ML-DFT (r2SCAN) gives TiIr/GaN(0001) an interface energy of 0.30 J/m².

ML-DFT (r2SCAN) gives Ca4YPd5 [P4/mmm] an energy of formation of -0.70 eV/atom.

ML-r2SCANh gives CdGa2SnN4 [Pc, monoclinic] a predicted band gap of 1.60 eV.

ML-DFT (r2SCAN) gives a (103)-oriented UFe4P2 surface [P42/mnm, tetragonal] a work function of 3.97 eV.

ML-DFT (r2SCAN) predicts that neutral V_Ru in SrRu2 [P63/mmc, hexagonal] (Ru-rich) has a defect formation energy of 0.72 eV.

ML-DFT (r2SCAN) predicts that GdNi2Ga [Pmm2, orthorhombic] has a plasma frequency of 3.96 eV.

ML-DFT (r2SCAN) gives ZrBeCo2Si2 [R3m] an energy of formation of -0.50 eV/atom.

ML-r2SCAN with HSE06 band edges predicts that V_O in DyTaO4 [C2/c, monoclinic] (in the growth limit that most favours this defect) (remark: further charges may be stable) has a formation energy with Fermi level in mid gap of 0.05 eV.

ML-DFT (r2SCAN) predicts that Zr6FeRh [Amm2] has a shear modulus of 33.2 GPa.

ML-r2SCAN+rVV10 gives TlH24C23N6ClO14 [P-1, triclinic] a mean electron mass of 10.9 m_e.

an ML model of a dielectric-dependent hybrid+SOC gives KTaO3/SrSnO3 on K0.5Ag0.5NbO3(001) (remark: this method failed a lab check) an electron barrier from the first layer into the second of 0.33 eV.

ML-hybrid DFT (HSE06) gives KNaTiF6 [Pna21, orthorhombic] a predicted band gap of 7.27 eV.

ML-DFT (r2SCAN) predicts that KTa3O8 [Cmcm, orthorhombic] has a shear modulus of 29.8 GPa.

ML-DFT (r2SCAN) predicts that Ag3BrF2 [Pmmn, orthorhombic] has a hole mass of 1.33 m_e.

ML-HSE06+SOC predicts that Ga0.25In0.75As/AlSb0.9375As0.0625 (substrate: InAs0.8125Sb0.1875(001)) (remark: this method failed a lab check) has an electron barrier from the first layer into the second of 1.42 eV.

ML-r2SCAN+rVV10 with HSE06 band edges gives Cu(111) on Si3N4(0001) (β-silicon nitride structure) an electron barrier of 3.81 eV.

ML-r2SCAN with HSE06's shift gives amorphous hafnium tantalum titanium oxide (Hf0.53Ta0.32Ti0.15O2.16) (remark: a learned potential made the glass; this method failed a lab check) a predicted Tauc gap of 4.45 eV.

ML-r2SCAN+rVV10 gives Pm-3m YbPd(111) on Pnma GeSe(100) (remark: this method failed a lab check) a work of separation of 1.83 J/m².

ML-r2SCAN+rVV10 predicts that amorphous H-C-S (33 at.% C and 30 at.% S, balance H, 2.298 g/cc) (remark: a learned potential made the glass) has a formation energy of 0.15 eV/atom.

ML-r2SCAN with HSE06's shift gives amorphous As3Se97 (remark: a learned potential made the glass; this method failed a lab check) a predicted Tauc gap of 1.48 eV.

ML-r2SCAN with HSE06 band edges gives Pr_Ba in BaMgAsF [P4/nmm, tetragonal] (remark: further charges may be stable; 4f levels left out) a transition level above valence band (+1/0) of 2.09 eV.

ML-r2SCAN+U predicts that G-type Ce2Si2O7 has a mean electron mass of 39 m_e.

ML-r2SCAN+rVV10 with HSE06 band edges gives 1L WS2 on an In(101) electrode (remark: this method failed a lab check) an electron barrier of 0.35 eV.

ML-DFT (r2SCAN) predicts that MoFe3 [P63/mmc, hexagonal] has a plasma frequency of 3.38 eV.